A fitted model's guesses for known or invented materials

Calculations on In2 Mg3 Ni2 [C2/m] with ML-r2SCAN yield a plasmonic quality −ε1/ε2 at 633 nm of 0.16.
With ML-r2SCAN, we obtain for Al6 Ir1 Sr1 [P4/mmm] a plasmonic quality −ε1/ε2 at 633 nm of 0.28.
With ML-r2SCAN, we obtain for Mg2PdGa [P63/mmc] a plasmonic quality −ε1/ε2 at 633 nm of 0.25.
With ML-r2SCAN, we obtain for CaSnRhGe2 [I-4m2] a plasmonic quality −ε1/ε2 at 633 nm of 0.06.
With ML-r2SCAN, we obtain for Ge1 Rh1 Y1 [Pnma] a plasmonic quality −ε1/ε2 at 633 nm of 0.00.
With ML-r2SCAN, we obtain for Ba3 Ni2 Sn3 [C2/m] a plasmonic quality −ε1/ε2 at 633 nm of 0.21.
With ML-r2SCAN, we obtain for Cu1 Sr1 Zn1 [Imm2] a plasmonic quality −ε1/ε2 at 633 nm of 0.56.
Calculations on Ge1 Ho1 Pd1 [Pmmn] with ML-r2SCAN yield a plasmonic quality −ε1/ε2 at 633 nm of 0.00.